Output of a DFT surrogate for possibly hypothetical materials (not first-principles results):

ML-r2SCAN+rVV10 run on rhombohedral P2S6Ti (R3), (11-20) facet, from the bulk band edges finished: ionization energy = 6.60 eV
ML-r2SCAN+rVV10 run on C8H14CuN4O6 (P21) finished: estimated band gap = 1.77 eV
ML-r2SCAN+rVV10 run on amorphous 35TiO2–33HfO2–32SiO2 (mol%) (remark: a learned potential made the glass) finished: formation energy = -3.31 eV/atom
ML-HSE06 + SOC run on In0.8125Ga0.1875P/In0.625Ga0.375As0.5Sb0.5 on InP(110) (remark: this method failed a lab check) finished: electron barrier from the first layer into the second = 0.03 eV